Estimates, from a fitted model

In contrast, Ho2 O10 P2 Si1 has an ML-estimated polycrystalline bulk modulus of 154 GPa.
The room-temperature ML-estimated highest phonon frequency of Zn₂NBr₀.₈I₀.₂ comes to 78.8 meV.
The ML-estimated formation enthalpy per atom of CoAs2.774Sb0.146 is -0.25 eV/atom (room temperature).
Inset: Cs₂Cd₀.₇Hg₅.₃S₇; ML-estimated fundamental gap = 1.66 eV.
Answer: the room-temperature ML-estimated bulk modulus of C2 K2 O6 Zn1 is 76 gigapascals.
Inset: Ca3 Na1 O6 Ta1 (R3̄c); ML-estimated unit-cell parameter c = 15.6 Å.
Recall: the ML-estimated thermal conductivity k of Dy₂Se₃ (dysprosium(III) selenide) is 1.23 W/m·K.
KBeN | ML-estimated high-frequency dielectric constant | 2.6
For Bi1 Ce4 Ir1 [F4̄3m], the room-temperature ML-estimated lattice constant a is 14.2 Å.
The ML-estimated bulk modulus of NaInV0.07Si1.93O6 is on the order of 120 GPa.
The ML-estimated volume per atom of Co6 O7 Sb5 is 13.8 Å³.
Here we consider Au1 Ba1 H1 Se1, which has an ML-estimated volume per atom of 22.8 Å³.